Estimated by a model fitted to DFT

[estimated hybrid DFT (HSE06)] bixbyite In2O3, Ca dopant on an In site neighboring a Ge dopant on an In site: pair binding energy (n-type limit, EF = Ec, energy cost of separating the pair) = 0.55 eV
[surrogate hybrid DFT (HSE06)] low quartz (SiO2), Li dopant on a Si site neighboring a H interstitial defect: pair binding energy (Li_Si⁻¹ + H_i⁺¹ -> (Li_Si–H_i)⁰, energy cost of separating the pair) = 3.07 eV
[ML-predicted hybrid DFT (HSE06)] α-quartz GeO2 (P3121, #152), F interstitial defect neighboring a K interstitial defect: pair binding energy (neutral defects, energy cost of separating the pair) = 4.92 eV
[surrogate hybrid DFT (HSE06)] wurtzite GaN (P63mc, #186), As dopant on a N site neighboring a Nb dopant on a Ga site: pair binding energy (As_N⁰ + Nb_Ga⁰ -> (As_N–Nb_Ga)⁰, energy cost of separating the pair) = 0.45 eV
[ML-predicted hybrid DFT (HSE06)] Cu2O (Pn-3m, #224), Hf dopant on a Cu site neighboring an Y dopant on a Cu site: pair binding energy (neutral defects, energy cost of separating the pair) = 0.21 eV
[ML-estimated hybrid DFT (HSE06)] zinc-blende CdTe (F-43m), Sc on Cd's site next to Sr on Cd's site: pair binding energy (Sc_Cd⁺¹ + Sr_Cd⁰ -> (Sc_Cd–Sr_Cd)⁺¹, energy cost of separating the pair) = 0.05 eV
[ML-hybrid DFT (HSE06)] 2H-WSe2 (P63/mmc), Al on W's site next to Ta on W's site: pair binding energy (Al_W⁻² + Ta_W⁻¹ -> (Al_W–Ta_W)⁻³, energy cost of separating the pair) = -0.89 eV
[estimated hybrid DFT (HSE06)] zinc blende GaAs, Hf dopant on a Ga site neighboring a Se dopant on an As site: pair binding energy (Hf_Ga⁺¹ + Se_As⁺¹ -> (Hf_Ga–Se_As)⁺², energy cost of separating the pair) = -0.35 eV
[ML-predicted hybrid DFT (HSE06)] 4H-SiC (P63mc, #186), vanadium dopant on a Si site neighboring a vanadium dopant on a Si site: pair binding energy (vanadium_Si⁰ + vanadium_Si⁰ -> (vanadium_Si–vanadium_Si)⁰, energy cost of separating the pair) = 0.48 eV
[estimated hybrid DFT (HSE06)] diamond cubic Si (Fd-3m), B on Si's site next to interstitial K: pair binding energy (B_Si⁻¹ + K_i⁺¹ -> (B_Si–K_i)⁰, energy cost of separating the pair) = 0.35 eV
[surrogate hybrid DFT (HSE06)] cubic diamond (C), Ga on a lattice site neighboring Si on a lattice site: pair binding energy (neutral defects, energy cost of separating the pair) = -0.99 eV
[ML-hybrid DFT (HSE06)] Si2N2O (Cmc21, #36), Fe dopant on a Si site neighboring a H interstitial defect: pair binding energy (Fe_Si⁻¹ + H_i⁺¹ -> (Fe_Si–H_i)⁰, energy cost of separating the pair) = 1.38 eV
[estimated hybrid DFT (HSE06)] monoclinic HfO2 (P21/c, #14), S dopant on an O site neighboring a Cr interstitial defect: pair binding energy (neutral defects, energy cost of separating the pair) = 0.62 eV
[estimated hybrid DFT (HSE06)] tungstenite (WS2) (P63/mmc, #194), Cl dopant on a S site neighboring a K interstitial defect: pair binding energy (Cl_S⁰ + K_i⁺¹ -> (Cl_S–K_i)⁺¹, energy cost of separating the pair) = -0.04 eV
[ML-predicted hybrid DFT (HSE06)] zinc blende SiGe, B dopant on a Si site neighboring a P dopant on a Ge site, an ordered alloy: pair binding energy (B_Si⁻¹ + P_Ge⁺¹ -> (B_Si–P_Ge)⁰, energy cost of separating the pair) = 0.3 eV
[ML-estimated hybrid DFT (HSE06)] theta-Al2O3, Ga dopant on an Al site neighboring a Ni interstitial defect: pair binding energy (Ga_Al⁰ + Ni_i⁰ -> (Ga_Al–Ni_i)⁰, energy cost of separating the pair) = 0.24 eV
[ML-predicted hybrid DFT (HSE06)] cassiterite (SnO2), C dopant on an O site neighboring a Nb dopant on a Sn site: pair binding energy (p-type limit, EF = Ev, energy cost of separating the pair) = -1.36 eV
[ML-estimated hybrid DFT (HSE06)] monoclinic ZrO2 (P21/c), interstitial Cr next to interstitial N: pair binding energy (Cr_i⁺³ + N_i⁺³ -> (Cr_i–N_i)⁺⁶, energy cost of separating the pair) = -1.17 eV
[estimated hybrid DFT (HSE06)] rutile (TiO2), P dopant on an O site neighboring a Be interstitial defect: pair binding energy (P_O⁺⁵ + Be_i⁺² -> (P_O–Be_i)⁺⁷, energy cost of separating the pair) = -0.16 eV
[surrogate hybrid DFT (HSE06)] 2H-MoS2 (P63/mmc), Br on S's site next to F on S's site: pair binding energy (p-type limit, EF = Ev, energy cost of separating the pair) = -0.25 eV
[ML-hybrid DFT (HSE06)] HfZrO4 (Pc), K on Hf's site next to Sr on Hf's site, an ordered alloy: pair binding energy (neutral defects, energy cost of separating the pair) = 0.93 eV
[surrogate hybrid DFT (HSE06)] rock salt MgO, Lu dopant on a Mg site neighboring a N dopant on an O site: pair binding energy (neutral defects, energy cost of separating the pair) = 4.84 eV
[ML-predicted hybrid DFT (HSE06)] β-Si3N4 (P63/m), C on Si's site next to Mg on Si's site: pair binding energy (neutral defects, energy cost of separating the pair) = 1.6 eV
[surrogate hybrid DFT (HSE06)] zinc blende InP (F-43m, #216), Ca dopant on an In site neighboring a N interstitial defect: pair binding energy (neutral defects, energy cost of separating the pair) = 1.34 eV